Neural-network predictions for possibly hypothetical materials (not first-principles results)

ML-hybrid DFT (HSE06) predicts that interstitial Al in monoclinic aluminium tantalate (space group C2/c) (remark: further charges may be stable) has a transition level ε(+/0) measured from the VBM of 5.0 eV.

ML-hybrid DFT (HSE06) predicts that interstitial N in monoclinic Ga1 Ge1 N3 Sr1 (space group P2_1) (remark: further charges may be stable) has a transition level ε(+/0) measured from the VBM of 1.3 eV.